Estimates only: a machine-learned model predicted what each named method would give, and no value below is a calculation or measurement. Some random noise has been added.

In ML-estimated r2SCAN+rVV10, the work of separation after relaxation associated with a layer of Co(0001) on a substrate of MoSi2(001) (molybdenum disilicide structure) with 8.2 atoms/nm² of N sandwiched between them (remark: this method has passed no lab check, and failed one on pairs that react) is about 2.53 J/m².
The ML-estimated r2SCAN value of the segregation energy for one Ni atom in an interstitial position placed at the Mg-on-SiGe(001) interface (remark: an idealized interface) is about -1.6 eV.
Our ML-estimated HSE06 estimate of the neutral-state binding energy for the Na-on-W substitution and the Pd_W substitutional defect on neighbouring sites in monolayer WSe2 is 1.1 eV.
Method: ML-estimated r2SCAN; property: work of separation (relaxed, with the impurity staying on whichever surface gives the lower energy); structure: C49-type TiSi2(010) coated with CuAu(101), with an amount of Ti equivalent to 0.20 ML at the boundary (remark: not checked against measurements); value: 2.6 J/m².
